Values estimated by a neural network for real and hypothetical materials (not first-principles results):

- amorphous Ag₀.₂₆Ga₀.₂₄Se₀.₅: ML-r2SCAN+rVV10 (remark: a learned potential made the glass) volumetric mass density 5.9 g/cm³
- Cs3La2CeAu6 in C2/m: ML-r2SCAN+rVV10 enthalpy of formation -0.6 eV atom⁻¹
- Cd-doped Co at 500 K: ML-r2SCAN meta-GGA Gibbs energy of GB segregation -0.7 eV
- bilayer CdSeO3(H2O): ML-r2SCAN+rVV10 (remark: this method failed a lab check) energy per unit area required to separate the layers 0.26 J/m2